A fitted model's guesses for real and hypothetical materials (not simulated directly).

[an ML model of a dielectric-dependent hybrid + spin-orbit coupling] SrZrO3/Ba0.5Pb0.5Hf0.5Ti0.5O3 on KTaO3(001) (remark: this method failed a lab check): hole barrier from the first layer into the second = -1.15 eV
[ML-r2SCAN+rVV10] C5H4CoN10 (P-1): mean electron effective mass = 11.5 electron masses
[ML-r2SCAN with HSE06's shift] a-Ge71As18Te11 (remark: a learned potential made the glass; this method failed a lab check): estimated Tauc gap = 0.35 eV
[ML-HSE] Tc2MnKO8 (C2/m): estimated band gap = 0.00 eV
[ML-r2SCAN+rVV10] amorphous Al73B22Cu5 oxynitride with 19% N (remark: a learned potential made the glass): density = 3.00 g/cm³
[ML-r²SCAN] CoHfGe(112) (Pnma): work function = 4.31 eV
[ML-r²SCAN] ThK2Si3O9(0001) (P63/m): ionization potential = 4.58 eV
[ML-r2SCAN+rVV10] a-Ge44Sb36S20 (remark: a learned potential made the glass): Young's modulus = 44.0 GPa
[ML-r2SCAN+rVV10] a-Si0.75Zr0.25O0.26N1.16 (remark: a learned potential made the glass): formation energy = -1.53 eV/atom
[ML-r²SCAN] a-SiO2/a-HfO2 interface with Al–Nd oxide interlayer (cation ratio 50:50) (remark: a learned potential made the glass; this method failed a lab check; the HfO2 is largely crystalline): threshold shift = -0.307 V
[ML-r2SCAN+rVV10 with HSE06 band edges] ML Bi2Te3/Tl(10-10) (remark: this method failed a lab check): electron barrier = -0.81 eV
[ML-r²SCAN] Cr2Ta2Li6SrO15 (C2/m): formation energy = -2.51 eV per atom
[ML-r²SCAN] AgAl3O5 (Pna21), at 300 K: isotopically pure lattice thermal conductivity = 2.64 W/(m K)
[ML-r2SCAN+rVV10] amorphous Nb68Se32 oxynitride with 50% N (remark: a learned potential made the glass): formation energy = -1.65 eV/atom
[ML-r2SCAN+U] V4LiO10 (Pmn21) (remark: without LO-TO splitting): highest zone-center phonon frequency = 1062 cm⁻¹
[ML-r²SCAN] MnTaGe (P-62m), neutral Mn vacancy (V_Mn), Mn-rich: formation energy = 1.28 eV
[ML-RPBE] Ta4Mn4Zn7 (I4/mmm), (100) surface: adsorption energy of O by RPBE = -1.99 eV
[ML-HSE] AlNa3TeS2 (P21/c): estimated band gap = 3.37 eV
[ML-r²SCAN] Zr2CuGa2 (C2/m): bulk modulus = 128 GPa
[ML-r²SCAN] In3Ni4La2Ge (P-4m2): estimated band gap = 0.00 eV
[an ML model of a learned potential] amorphous Bi72Ge17As11 alloy: density = 5.69 g/cm³
[ML-r2SCAN+U] Al2TaO5 (R-3m): estimated band gap = 0.61 eV
[ML-r2SCAN and r2SCAN+rVV10] CdHNbO3 (Cc): static dielectric constant = 23.1
[ML-r²SCAN] Pd9Cu5V2Nb (C2/m): plasma frequency = 2.41 eV